Surrogate-model predictions for possibly hypothetical materials (not simulated directly)

ML-r2SCAN gives SrZn2In2 (space group I4/mmm) an elastic constant (C66) of 27.3 GPa.
ML-r2SCAN+U gives FeO6PZn2 (space group P2_1/c) (at 300 K) a lattice thermal conductivity in 100 nm grains of 2.43 W/(m K).
ML-r2SCAN with HSE06 band edges predicts that a Cu2Sb/GaAs(110) Schottky contact (remark: this method failed a lab check) has a hole barrier of 0.51 eV.
ML-r2SCAN+rVV10 predicts that Ba7Sr6Mg6Zn6Pt2 (space group R-3m) has a states at Fermi level of 0.83 per eV per atom.